ML-r2SCAN+U gives a (011)-oriented BaYCuO3 surface in Cmcm a valence band maximum below the vacuum level of 3.7 eV.
ML-HSE06 gives CsRb3As2O5 in Cm an estimated band-gap energy of 4.4 eV.
ML-r2SCAN gives an amorphous SiO2/HfO2 gate stack with 75% Ho–25% Nb oxide dipole layer (remark: a learned potential made the glass; this method failed a lab check; the HfO2 is largely crystalline) a threshold voltage shift of -0.23 V.
ML-r2SCAN gives CuGaMo2O8 in P-1 an ion-clamped dielectric constant (r²SCAN) of 6.6.
ML-r2SCAN+rVV10 gives Zr3P4 in R-3m a Drude plasma energy ħΩ_p of 2.9 eV.
ML-r2SCAN predicts that the interface between Mo3Si and a-Al2O3 (remark: a learned potential made the glass; this method failed a lab check) has an eWF of 4.0 eV.
ML-r2SCAN+rVV10 predicts that a (20-1)-oriented Y5Ga7SiRu2C surface in C2/m has a vacuum work function of 3.6 eV.
ML-r2SCAN+U and HSE06 predicts that Zn2MoO5 in Immm has a low-frequency dielectric constant of 21.
ML-r2SCAN+rVV10 gives CoAl(110) on YOF(0001) (rhombohedral oxyfluoride structure) (remark: this method failed a lab check) an ideal work of separation of 0.4 J m⁻².
an ML model of an optimally tuned hybrid with spin-orbit coupling predicts that Zn4Te3S in Cc has an estimated band-gap energy of 2.3 eV.
ML-r2SCAN+U predicts that RaFeMoF6 in Pna2_1 has an estimated band-gap energy of 3.1 eV.
ML-r2SCAN gives amorphous Zn51Ga25Al24 oxide (remark: a learned potential made the glass) a dielectric constant κ (static) of 11.
ML-r2SCAN gives amorphous SiO2/HfO2 with an oxide layer of Te (remark: a learned potential made the glass; this method failed a lab check; the HfO2 is largely crystalline) a threshold voltage shift of -0.91 V.
ML-r2SCAN+rVV10 predicts that bilayer La2Cl5 (remark: this method failed a lab check) has a W_sep of 0.24 J m⁻².
ML-r2SCAN gives NaH2N in Pm a bulk modulus of 21 GPa.
ML-r2SCAN predicts that BaCu2Se2 in Pnma (at 300 K) has a lattice thermal conductivity without isotope scattering of 0.9 W m-1 K-1.
ML-r2SCAN+rVV10 gives Ta(110)/Ga2O3(100) (β-gallia type) (remark: this method failed a lab check) an ideal work of separation of 2.0 J m⁻².
ML-r2SCAN+rVV10 gives 1L-PbI2 contacted by Rh(110) a Wad (unrelaxed) of 1.7 J m⁻².
ML-r2SCAN predicts that MnPd3Pt2 in R-3 has a shear modulus of 65 GPa.
ML-HSE06 predicts that RbLi2CuSe2 in I4/mmm has an estimated band-gap energy of 3.0 eV.
ML-r2SCAN gives ThMg2Ge2 in P4/mmm an estimated band-gap energy of 0.0 eV.
ML-r2SCAN predicts that a (001)-oriented Li2SnSiS4 surface in I-42m has a valence band maximum below the vacuum level of 5.3 eV.
ML-r2SCAN+rVV10 gives a (100)-oriented SrAg2SiSe4 surface in I-42m (from the bulk band edges) a valence band maximum below the vacuum level of 4.7 eV.
ML-r2SCAN predicts that MgAlSbS in Pca2_1 has an estimated band-gap energy of 2.1 eV.